crystal & theory & remark & result \\
\hline
Pb₀.₅Ca₀.₅ZrO₃–LaInO₃ heterointerface grown on BaSnO₃(001) & an ML model of a dielectric-dependent hybrid + SOC & this method failed a lab check & valence band offset ΔEv (positive if lower in LaInO₃) 0.8 eV \\
Ag₀.₅K₀.₅NbO₃–BaZrO₃ heterointerface grown on KTaO₃(001) & an ML model of a dielectric-dependent hybrid + SOC & this method failed a lab check & valence band offset ΔEv (positive if lower in BaZrO₃) 0.6 eV \\
KSbO₃–LaGa₀.₇₅Al₀.₂₅O₃ heterointerface grown on SrTiO₃(001) & an ML model of a dielectric-dependent hybrid + SOC & this method failed a lab check & valence band offset ΔEv (positive if lower in LaAl₀.₂₅Ga₀.₇₅O₃) -0.5 eV \\
β-Al₀.₇₅In₀.₅Ga₀.₇₅O₃–β-Ga₀.₇₅Al₁.₂₅O₃ heterointerface grown on β-In₀.₅Ga₁.₅O₃(010) & an ML model of a dielectric-dependent hybrid + SOC & this method failed a lab check & valence band offset ΔEv (positive if lower in β-Al₁.₂₅Ga₀.₇₅O₃) 0.1 eV \\
PbTiO₃–KSb₀.₇₅Ta₀.₂₅O₃ heterointerface grown on Ca₀.₅Pb₀.₅SnO₃(001) & an ML model of a dielectric-dependent hybrid + SOC & this method failed a lab check & valence band offset ΔEv (positive if lower in KTa₀.₂₅Sb₀.₇₅O₃) 1.5 eV \\
β-Al1.5In0.5O3/β-Al0.5Ga1.5O3 on β-Al0.75Ga1.25O3(−201) & an ML model of a dielectric-dependent hybrid + SOC & this method failed a lab check & valence band offset ΔEv (positive if lower in β-Al₀.₅Ga₁.₅O₃) 0.1 eV \\
β-AlGaO3/β-Al1.5In0.25Ga0.25O3 on β-AlIn0.5Ga0.5O3(−201) & an ML model of a dielectric-dependent hybrid + SOC & this method failed a lab check & valence band offset ΔEv (positive if lower in β-Al₁.₅In₀.₂₅Ga₀.₂₅O₃) 0.1 eV \\
SrHfO₃–SrSnO₃ heterointerface grown on SrTiO₃(001) & an ML model of a dielectric-dependent hybrid + SOC & this method failed a lab check & valence band offset ΔEv (positive if lower in SrSnO₃) 0.3 eV \\